Machine-learning estimates, not calculations

monoclinic HfO2, Ti on Hf's site next to interstitial Cr | ML-HSE06 | binding energy (attraction positive) for Ti_Hf(0) + Cr_i(+1) → Ti_Hf–Cr_i(+1) 0.47 eV